# ML estimates for materials that may not exist (not calculations)

amorphous C64H36 at 1.787 g/cm³ was studied in ML-r2SCAN+rVV10 (remark: a learned potential made the glass; the potential biases the coordination), where its average number of nearest neighbors per atom equals 3.2.